Estimates, from a fitted model

Columns: ML-estimated lattice constant a [nm]; ML-estimated enthalpy of formation ΔH_f [eV/atom]; ML-estimated atomic volume [Å³]; ML-estimated thermal conductivity [W/(m K)]; ML-estimated bulk modulus [GPa]
Mn3Cu0.19Ge0.81N0.86 (space group Pm-3m): 0.4463 -0.30 11.95 4.61 133
YbGa2Cl2 (ytterbium gallium chloride) (space group #139): 0.4306 -1.48 23.6 3.33 39.2
ScFeSi (scandium iron silicide) (space group #189): 0.662 -0.68 14.98 6.6 131
GdPtS11 (gadolinium platinum sulfide) (space group #139): 1.117 -0.53 23.9 2.08 24.8
SmTaHfVC4 (space group #225): 0.5459 -0.70 12.32 12.2 221
NaMnAuO3 (sodium manganese gold oxide) (space group #174): 0.691 -1.38 13.09 2.27 66
Zr0.47Cr0.53N0.73 (zirconium chromium nitride) (space group #225): 0.4760 -1.18 11.21 10.9 212
Mn2Pt intermetallic (space group #139): 0.3160 -0.39 14.50 33.8 133
Na2H4OsO6 (space group #139): 0.770 -1.27 10.47 1.93 32.6
Ca3Rh2O5F2 (space group #139): 0.4767 -2.50 12.39 2.85 114
Ba0.84VN0.16 (space group Fm-3m): 0.942 -0.05 28.4 1.76 34.4
B2PRh5 (space group #140): 0.5971 -0.50 11.59 12.2 239
BaSiAu (space group #194): 0.4699 -0.63 26.8 6.4 60
L12 AlCo3: 0.3651 -0.25 11.67 42.1 169
Rb2KEuCl6 (rubidium potassium europium chloride) (space group #225): 1.098 -2.35 33.9 1.14 17.7
FeMnVSi (iron manganese vanadium silicide) (space group #225): 0.5770 -0.42 11.39 23.3 215
Ge0.59Sn0.41 (space group #194): 0.4630 0.02 26.9 8.2 61
Sm0.94Tb0.06PtP (samarium terbium platinum phosphide) (space group #187): 0.4296 -1.42 19.41 8.7 131
ErMo6Mg6 intermetallic (space group #191): 0.859 0.06 18.83 17.3 107
Ti3GeO8 (space group I-42m): 0.4652 -2.92 10.71 4.18 201
Ga0.85In0.15As (gallium indium arsenide) (space group #216): 0.5971 -0.38 23.4 10.1 71
Hf0.56Ca0.44 (space group P63/mmc): 0.5056 0.00 28.6 18.8 46.5
Na3BeF5 (sodium beryllium fluoride) (space group #130): 0.846 -3.23 12.07 2.97 39.5
Ba0.5859Sr0.0181Eu0.387Ti1.01O2.97 (space group #221): 0.3911 -3.45 12.48 2.49 159